1. rhombohedral GaBa₃NaO₆ (R3̄c, rhombohedral): ML-r²SCAN+U shifted to the HSE06 gap c-axis refractive index at 589 nm 2.02
2. tetragonal Ti₃O₄Te₂ (I4/mmm, tetragonal): ML-r²SCAN E_coh 5.79 eV per atom